{"formula": "lanthanum boron zirconium oxide glass (B/(La+B+Zr) = 0.36, Zr/(La+B+Zr) = 0.21)", "xc": "ML-r2SCAN+rVV10", "remark": "a learned potential made the glass", "formation energy E_f [eV atom⁻¹]": -3.4}